Rough figures, taken from calculations and perturbed at random.

The predicted valence band offset ΔEv (positive if lower in Al₀.₁₈₇₅Ga₀.₈₁₂₅N) for In0.25Al0.75N/Al0.1875Ga0.8125N on GaN(0001) (remark: this method failed a lab check: barrier for holes), using approximate HSE06+SOC, is about -0.4 eV.
Next is the interface of SiGe (Ge content 53.125%) with SiGe (Ge content 3.125%), coherently strained to (001)-oriented Si₀.₇₅Ge₀.₂₅, where approximate HSE06+SOC puts the valence band offset ΔEv (positive if lower in Si₀.₉₆₈₇₅Ge₀.₀₃₁₂₅) at about 0.18 eV.
Note on the interface of YScO₃ with K₀.₅Na₀.₅Ta₀.₂₅Nb₀.₇₅O₃, coherently strained to (001)-oriented SrTiO₃: valence band offset ΔEv (positive if lower in K₀.₅Na₀.₅Ta₀.₂₅Nb₀.₇₅O₃) with approximate dielectric-dependent hybrid+SOC is about -0.22 eV.
The approximate HSE06+SOC number for the valence band offset ΔEv (positive if lower in Zn₀.₀₆₂₅Cd₀.₉₃₇₅S₀.₉₃₇₅Se₀.₀₆₂₅) of the interface of MgSSe (Se content 62.5%) with Zn₀.₀₆₂₅Cd₀.₉₃₇₅S₀.₉₃₇₅Se₀.₀₆₂₅, coherently strained to (001)-oriented InP is -0.32 eV.
Note that the approximate HSE06+SOC valence band offset ΔEv (positive if lower in GaAs₀.₁₈₇₅Sb₀.₈₁₂₅) for the interface of CdSeTe (Te content 18.75%) with GaAsSb (Sb content 81.25%), coherently strained to (110)-oriented GaSb is -1.2 eV.
Result for the interface of AlGaN (Al content 6.25%) with AlN, coherently strained to (0001)-oriented GaN (remark: this method failed a lab check: barrier for holes), approximate HSE06+SOC level, valence band offset ΔEv (positive if lower in AlN): 0.5 eV.
For reference, the approximate HSE06+SOC valence band offset ΔEv (positive if lower in In₀.₅Al₀.₅As₀.₅Sb₀.₅) for the interface of AlSb with In₀.₅Al₀.₅As₀.₅Sb₀.₅, coherently strained to (001)-oriented AlSb is about 0.0 eV.
System: GaAs0.3125Sb0.6875/Al0.3125Ga0.6875Sb on GaSb(001); functional: approximate HSE06+SOC; valence band offset ΔEv (positive if lower in Al₀.₃₁₂₅Ga₀.₆₈₇₅Sb): about -0.1 eV.
With approximate HSE06+SOC, the valence band offset ΔEv (positive if lower in Si₀.₅Ge₀.₅) for the interface of Si₀.₆₈₇₅Ge₀.₂₈₁₂₅Sn₀.₀₃₁₂₅ with SiGe (Ge content 50%), coherently strained to (001)-oriented Si₀.₅Ge₀.₅ is 0.1 eV.
With the approximate HSE06+SOC functional, the valence band offset ΔEv (positive if lower in Cd₀.₅₆₂₅Mg₀.₄₃₇₅S) for the interface of Zn₀.₇₅Cd₀.₂₅S₀.₆₂₅Te₀.₃₇₅ with CdMgS (Cd content 56.25%), coherently strained to (001)-oriented Cd₀.₅₆₂₅Mg₀.₄₃₇₅S works out to about 1.4 eV.
The predicted valence band offset ΔEv (positive if lower in CdS₀.₂₅Se₀.₇₅) for the interface of ZnTe with CdSSe (Se content 75%), coherently strained to (001)-oriented ZnTe, using approximate HSE06+SOC, is 1.07 eV.
Q: What is the approximate HSE06+SOC valence band offset ΔEv (positive if lower in In₀.₁₂₅Al₀.₁₂₅Ga₀.₇₅As) for the interface of In₀.₈₇₅Al₀.₁₂₅As₀.₁₈₇₅P₀.₈₁₂₅ with In₀.₁₂₅Al₀.₁₂₅Ga₀.₇₅As, coherently strained to (001)-oriented InP? A: -0.34 eV.
Within the approximate HSE06+SOC approximation, the valence band offset ΔEv (positive if lower in In₀.₄₃₇₅Al₀.₅Ga₀.₀₆₂₅As) for the interface of In₀.₈₁₂₅Al₀.₁₈₇₅As₀.₃₇₅P₀.₆₂₅ with In₀.₄₃₇₅Al₀.₅Ga₀.₀₆₂₅As, coherently strained to (110)-oriented InP takes the value about -0.13 eV.
